A fitted model's guesses (not calculations).

| Compound | Space group | Case | Method | Specific surface energy [J/m2] |
|---|---|---|---|---|
| La4Zn8SiSbPt8 | P-31m | (2-1-11) surface | ML-DFT (r2SCAN) | 1.04 |